# Values estimated by a neural network for possibly hypothetical materials

With ML-r2SCAN+rVV10, we obtain for Ir(111) on Mo-ended MoB2(0001) (rhombohedral MoB2 structure) (remark: this method failed a lab check) a work of separation W_sep of 5.92 J m⁻².

Calculations on a CuZn(110)/Li2CO3(001) (zabuyelite type) stack with ML-r2SCAN+rVV10 (remark: this method failed a lab check) yield a work of separation W_sep of 0.34 J m⁻².